Machine-learning estimates, not calculations

Compound  Space group  Case  Functional  Result
diamond-cubic Ge  Fd-3m  Te on Ge's site next to interstitial Cr  ML-estimated HSE06 hybrid DFT  binding energy Eb (energy released on pairing) for EF at the VBM -0.48 eV
gallium arsenide (GaAs)  -  Ta-for-Ga substitution complexed with an As vacancy  surrogate HSE06 hybrid DFT  binding energy Eb (energy released on pairing) for neutral pair from neutral constituents 1.53 eV